| compound | space group | case | method | solution energy relative to the elemental solute [eV] |
|---|---|---|---|---|
| W | Pm-3n | isolated Mo impurity | ML-r2SCAN | 0.04 |
| In | I4/mmm | dilute Te solute | ML-r2SCAN | 0.04 |